# Neural-network predictions for possibly hypothetical materials (not first-principles results)

ML-r²SCAN+rVV10 predicts that hexagonal YB2(10-11) on top of cubic Laves phase YRh2(111) (remark: this method failed a lab check) has an ideal work of separation (W_sep) of 3.4 J/m2.

ML-r²SCAN+rVV10 gives face-centered cubic Pt(111) on top of D019 Ti3Al(10-10), coincidence cell 3 (remark: this method failed a lab check) an ideal work of separation (W_sep) of 6.0 J/m2.

ML-r²SCAN+rVV10 predicts that tetragonal Sn(110) on top of vacancy-ordered double perovskite Cs2ZrCl6(100) (remark: this method failed a lab check) has an ideal work of separation (W_sep) of 0.2 J/m2.

ML-r²SCAN+rVV10 predicts that cubic BP(110) on top of rhombohedral CuRhO2(01-12) (remark: this method failed a lab check) has an ideal work of separation (W_sep) of 2.1 J/m2.

ML-r²SCAN+rVV10 gives trigonal MgBr2(0001) on top of rhombohedral IrF3(01-12) (remark: this method failed a lab check) an ideal work of separation (W_sep) of 0.3 J/m2.

ML-r²SCAN+rVV10 predicts that Pm-3m TlBr(110) on I41md TaAs(001) (remark: this method failed a lab check) has an ideal work of separation (W_sep) of 2.0 J/m2.

ML-r²SCAN+rVV10 predicts that body-centered cubic Na(111) on top of orthorhombic Y3Ge4(001) (remark: this method failed a lab check) has an ideal work of separation (W_sep) of 1.0 J/m2.

ML-r²SCAN+rVV10 predicts that hexagonal NbN(10-10) on top of face-centered cubic Pb(100) (remark: this method failed a lab check) has an ideal work of separation (W_sep) of 1.0 J/m2.

ML-r²SCAN+rVV10 gives Pmn21 Te2SO7(110) on P-3m1 TiS2(0001) (remark: this method failed a lab check) an ideal work of separation (W_sep) of 0.1 J/m2.

ML-r²SCAN+rVV10 gives pyrochlore Gd2Ti2O7(100) on top of orthorhombic MgSiN2(010) (remark: this method failed a lab check) an ideal work of separation (W_sep) of 1.8 J/m2.

ML-r²SCAN+rVV10 predicts that cubic ZrN(100) on top of 413 MAX phase AlTi4N3(0001) (remark: this method failed a lab check) has an ideal work of separation (W_sep) of 3.0 J/m2.

ML-r²SCAN+rVV10 predicts that cubic NdSe(100) on top of orthorhombic Pd3S(001) (remark: this method failed a lab check) has an ideal work of separation (W_sep) of 2.4 J/m2.